Machine-learning estimates, not calculations

| compound | theory | remark | work of separation [J/m²] |
|---|---|---|---|
| Ni(110)/Ga2Te5(100) interface | estimated r2SCAN+rVV10 | this method failed a lab check: work of separation | 2.22 |
| Cu(111)/SrSn(001) interface | estimated r2SCAN+rVV10 | - | 1.71 |
| Pa-3 PdSb2(111) on P63/mmc Ta2AlC(0001) | estimated r2SCAN+rVV10 | - | 3.37 |
| ZrSiS(001)/InN(0001)B interface | estimated r2SCAN+rVV10 | this method failed a lab check: work of separation | 1.01 |
| AgMg(110) on WO2(100) | estimated r2SCAN+rVV10 | this method has passed no lab check, and failed one on pairs that react | 1.63 |
| ScPt3(100)/CaTiO3(010) interface | estimated r2SCAN+rVV10 | this method failed a lab check: work of separation | 2.69 |
| fcc Co(111)/Ti2O3(0001) interface | estimated r2SCAN+rVV10 | - | 2.51 |
| MgO(100)/LaLuO3(100) interface | estimated r2SCAN+rVV10 | - | 0.86 |
| TiAl(101) on ZrSi(210) | estimated r2SCAN+rVV10 | this method has passed no lab check, and failed one on pairs that react | 3.1 |
| TaAs(101)/RbErS2(0001) interface | estimated r2SCAN+rVV10 | this method failed a lab check: work of separation | 0.35 |
| Lu(0001)/CaSO4(100) interface | estimated r2SCAN+rVV10 | this method failed a lab check: work of separation | 1.14 |
| cubic NbN(100)/InBi(001) interface | estimated r2SCAN+rVV10 | - | 0.9 |
| TiAl3(001)/Co2MnGa(100) interface | estimated r2SCAN+rVV10 | - | 5.37 |
| TaTe2(20-1)/BaMg2P2(0001) interface | estimated r2SCAN+rVV10 | this method failed a lab check: work of separation | 0.54 |
| P-3m1 SiTe2(10-10) on P4/mmm NbRu(111) | estimated r2SCAN+rVV10 | - | 3.06 |
| Rh2P(111)/CoSn(0001) interface | estimated r2SCAN+rVV10 | - | 2.9 |